VCu2Si6Ni4 in #131 was studied in ML-r²SCAN, where its mean imaginary dielectric constant ε₂ due to interband transitions at wavelengths of 800 to 2500 nm equals 31. Within ML-r²SCAN+U and HSE06, MnCoPd2Pt4O12 in #2 is found to have a band center of the strongest IR absorption of 598 1/cm.